Predictions of a model fitted to DFT.

The (110) surface of Mg2PdCo5B2 in P4/mbm was studied in ML-r2SCAN, where its work function equals 4.12 eV.
Within ML-r2SCAN+rVV10, a dilute In solute in C in P63/mmc is found to have a heat of solution from its element of 7.61 eV.
K(110) in contact with K-terminated cubic perovskite-structured KMgF<sub>3</sub>(001) was studied in ML-r2SCAN+rVV10 (remark: this method failed a lab check), where its work of separation equals 0.19 J/m².
Within ML-r2SCAN+rVV10, the (001) surface of Al2Sn7Se in I-4m2 is found to have a surface energy of 0.65 J/m².
orthorhombic Li<sub>2</sub>SiS<sub>3</sub> in Cmc2<sub>1</sub> was studied in ML-r2SCAN, where its formation energy equals -1.21 eV per atom.
An O antisite on the B site in monoclinic Tm<sub>4</sub>B<sub>6</sub>O<sub>15</sub> in C2/c was studied in ML-DD-RSH-CAM (remark: further charges may be stable; 4f levels left out), where its transition level above valence band (+1/0) equals 2.83 eV.
Within ML-r2SCAN+rVV10 with HSE06 band edges, Sb(0001) on Sb2O3(100) (valentinite structure) is found to have an electron barrier of 1.55 eV.
Within ML-r2SCAN, monoclinic potassium ytterbium tungstate is found to have a static dielectric constant of 13.3.
amorphous Si74Sr19Ga7 oxide was studied in ML-r2SCAN (remark: a learned potential made the glass), where its static dielectric constant equals 6.12.
monoclinic ordered Sr<sub>0.5</sub>Ca<sub>0.5</sub>Hf<sub>1.5</sub>Zr<sub>0.5</sub>C in C2/m was studied in ML-r2SCAN, where its phonon-limited resistivity at 300 K equals 39.7 μΩ cm.
Within ML-r2SCAN, cubic Fe<sub>13</sub>Si<sub>5</sub>Ni<sub>3</sub>Pd<sub>4</sub> in Im-3m is found to have a bulk modulus of 184 GPa.
the monolayer PtS<sub>2</sub>/Ti<sub>3</sub>C<sub>2</sub>Cl<sub>2</sub> interface was studied in ML-r2SCAN+rVV10, where its unrelaxed work of separation equals 0.23 J/m².